A fitted model's guesses for known or invented materials (not simulated directly)

- tetragonal NbP(001)/orthorhombic OsP₂(101) contact: ML-r²SCAN+rVV10 with HSE06 band edges (remark: this method failed a lab check) Schottky barrier to the conduction band 0.73 eV
- Y15AlO16S8 in Cm: ML-r²SCANh ΔHf -3.44 eV per atom